Output of a DFT surrogate for known or invented materials:

Calculations on Ti2PdAu6 in Cm with ML-r²SCAN yield a bulk modulus B of 166 GPa.
Calculations on a (211) slab of NiIn2S4 in Fd-3m (from the bulk band edges) with ML-HSE06 yield a valence band maximum below the vacuum level of 6.77 eV.
With ML-HSE06, we obtain for Ca3Be3W2N8 in P6_322 a high-frequency relative permittivity of 5.11.
With ML-r²SCAN+rVV10 with HSE06 band edges, we obtain for YCuO2(11-20) grown on strontium titanate (100) a valence band step from SrTiO3 to YCuO2 of 1.27 eV.
Calculations on La6Si3Pd4WO6 in I4/mmm with ML-r²SCAN yield a Drude plasma frequency of 2.76 eV.
Calculations on the Zn0.25Cd0.75Te/cadmium telluride heterojunction, coherently strained to (001)-oriented CdTe with ML-HSE06 with spin–orbit coupling (remark: this method failed a lab check) yield a conduction band step from Zn0.25Cd0.75Te to CdTe of -0.07 eV.
Calculations on a (100) slab of PBrCl4 in P4/nmm with ML-r²SCAN+rVV10 yield a valence band maximum below the vacuum level of 6.95 eV.
Calculations on Be0.7Tb0.3O1.15 deposited on indium antimonide with ML-r²SCAN with hybrid band edges (remark: a learned potential made the glass; this method failed a lab check; 4f levels left out) yield a conduction band offset (CBO, barrier for electrons) of 3.81 eV.